# Machine-learning estimates (not calculations)

When rubidium sodium sulfide (RbNaS) (P4/nmm, #129) is calculated with ML-r2SCAN+rVV10, the vibrational free energy (100 K) is 20 meV/atom.

We ran ML-r2SCAN on Al3Gd4O12Si3 (P-43n, #218) and found that its vibrational free energy (100 K) is 72 meV/atom.

We ran ML-r2SCAN on yttrium germanide (Y4Ge7) (C222_1, #20) and found that its vibrational free energy (100 K) is 21 meV/atom.

When ordered Ba0.25Ca0.75Se (Cmmm, #65) is calculated with ML-r2SCAN, the vibrational free energy (100 K) is 19 meV/atom.

When strontium manganese lead oxide (SrMn3Pb2O9) (P-3m1, #164) is calculated with ML-r2SCAN, the vibrational free energy (100 K) is 53 meV/atom.

When AsHLiO3Tl (C2, #5) is calculated with ML-r2SCAN+rVV10, the vibrational free energy (100 K) is 87 meV/atom.

We ran ML-r2SCAN+rVV10 on rubidium yttrium scandium telluride (Rb3YSc2Te6) (C2/m, #12) and found that its vibrational free energy (100 K) is 11 meV/atom.

We ran ML-r2SCAN+rVV10 on RbI (Fm-3m) and found that its vibrational free energy (100 K) is -3 meV/atom.

We ran ML-r2SCAN on niobium palladium selenide (Nb2PdSe6) (Cmc2_1, #36) and found that its vibrational free energy (100 K) is 26 meV/atom.

When magnesium titanium oxide (MgTi2O6) (P321, #150) is calculated with ML-r2SCAN, the vibrational free energy (100 K) is 73 meV/atom.

We ran ML-r2SCAN on erbium nickel aluminum sulfide (Er3NiAlS7) (P6_3, #173) and found that its vibrational free energy (100 K) is 36 meV/atom.

When barium scandium molybdenum oxide (Ba3Sc2MoO9) (P-3m1, #164) is calculated with ML-r2SCAN, the vibrational free energy (100 K) is 54 meV/atom.

When C8H8Cl2IrN4 (I4_122, #98) is calculated with ML-r2SCAN+rVV10, the vibrational free energy (100 K) is 189 meV/atom.

When manganese uranium telluride (Mn2UTe3) (P2_1/m, #11) is calculated with ML-r2SCAN+rVV10, the vibrational free energy (100 K) is 12 meV/atom.

We ran ML-r2SCAN+rVV10 on rubidium neodymium selenide (RbNdSe2) (R-3m, #166) and found that its vibrational free energy (100 K) is 13 meV/atom.

We ran ML-r2SCAN on francium zinc fluoride (Fr2ZnF4) (I4/mmm, #139) and found that its vibrational free energy (100 K) is 25 meV/atom.

When Sm3VO7 (Cmcm) is calculated with ML-r2SCAN, the vibrational free energy (100 K) is 58 meV/atom.

When sodium copper tin fluoride (NaCuSnF7) (P-62c, #190) is calculated with ML-r2SCAN, the vibrational free energy (100 K) is 47 meV/atom.

When Cl2RuS (Immm, #71) is calculated with ML-r2SCAN+rVV10, the vibrational free energy (100 K) is 43 meV/atom.

When Ni(BrO4)2·6H2O (P-3) is calculated with ML-r2SCAN, the vibrational free energy (100 K) is 169 meV/atom.

When InBN2 (Pmc21) is calculated with ML-r2SCAN, the vibrational free energy (100 K) is 99 meV/atom.

When CaBiO3 (P21/c) is calculated with ML-r2SCAN, the vibrational free energy (100 K) is 48 meV/atom.

We ran ML-r2SCAN on FeP7Sn8ThTi7 (Cmc2_1, #36) and found that its vibrational free energy (100 K) is 33 meV/atom.

We ran ML-r2SCAN+rVV10 on KZnBiPtCl10 (Cm) and found that its vibrational free energy (100 K) is 24 meV/atom.

We ran ML-r2SCAN on lutetium hafnium iridium selenide (LuHf8IrSe16) (P-6m2, #187) and found that its vibrational free energy (100 K) is 20 meV/atom.

We ran ML-r2SCAN+U on CsNiPdF5 (Imma) and found that its vibrational free energy (100 K) is 40 meV/atom.

We ran ML-r2SCAN+U on ClMnO2Sr (Cmcm, #63) and found that its vibrational free energy (100 K) is 50 meV/atom.

We ran ML-r2SCAN+rVV10 on PtAu2(NH3)2(CN)4 (C2/c, #15) and found that its vibrational free energy (100 K) is 161 meV/atom.

When nickel gallium magnesium selenide (NiGaMg4Se8) (F-43m, #216) is calculated with ML-r2SCAN, the vibrational free energy (100 K) is 27 meV/atom.

When Sr2AlGdO6 (P21/c) is calculated with ML-r2SCAN, the vibrational free energy (100 K) is 54 meV/atom.

When YO2 (P-1) is calculated with ML-r2SCAN, the vibrational free energy (100 K) is 60 meV/atom.

We ran ML-r2SCAN on Ca3N7Sb3 (P2/c, #13) and found that its vibrational free energy (100 K) is 63 meV/atom.